Learned estimates of DFT results for known or invented materials (not first-principles results):

ML-HSE06 with spin–orbit coupling gives GaSb/In0.4375Al0.5625As0.625Sb0.375 on Al0.6875Ga0.3125Sb(001) (remark: this method failed a lab check) an electron barrier from GaSb into In0.4375Al0.5625As0.625Sb0.375 of -0.05 eV.

ML-r2SCAN meta-GGA gives a (110)-oriented O6Pb2TcZr surface (No. 2) a γ_surf of 0.96 J/m2.

ML-r2SCAN meta-GGA predicts that a (010)-oriented Ge2P6Sr surface (No. 36) has a valence band maximum below the vacuum level of 4.11 eV.

ML-r2SCAN meta-GGA gives a (001)-oriented Al2Cr3Si4 surface (No. 139) a γ_surf of 1.83 J/m2.

ML-r2SCAN meta-GGA predicts that OsB2 on Si(001), with segregated Ge has an interfacial energy per unit area (γ_int) of 1.34 J/m2.

ML-r2SCAN meta-GGA gives a neutral O vacancy in Ti2CuBi6O16 (P-43m) (O-rich) a formation energy E_f of -0.17 eV.

ML-r2SCAN meta-GGA gives the Ge_Sn + Sn_Ge antisite pair in Ge3O9Rb2Sn (No. 176) (charge: 0) an energy required to interchange two atoms on nearby lattice sites of 0.82 eV.

ML-r2SCAN meta-GGA predicts that GaIn2La4Sr4 (No. 166) has an intraband plasma frequency of 1.66 eV.